Machine-learning estimates.

GaN channel with an a-Ge₀.₉Dy₀.₁O₁.₉₅ dielectric by ML-r2SCAN with hybrid band edges (remark: a learned potential made the glass; this method failed a lab check; 4f levels left out) -> conduction band offset (CBO, barrier for electrons) 1.00 eV
amorphous B2Sr2O5 on GaN by ML-r2SCAN with hybrid band edges (remark: a learned potential made the glass; this method failed a lab check) -> conduction band offset (CBO, barrier for electrons) 2.32 eV
amorphous Zr0.8Ta0.2O2.1 on Si by ML-r2SCAN with hybrid band edges (remark: a learned potential made the glass; this method failed a lab check) -> conduction band offset (CBO, barrier for electrons) 0.97 eV
InP channel with an a-Ti₀.₆Hf₀.₄O₁.₇₁N₀.₁₉ dielectric by ML-r2SCAN with hybrid band edges (remark: a learned potential made the glass; this method failed a lab check) -> conduction band offset (CBO, barrier for electrons) 1.38 eV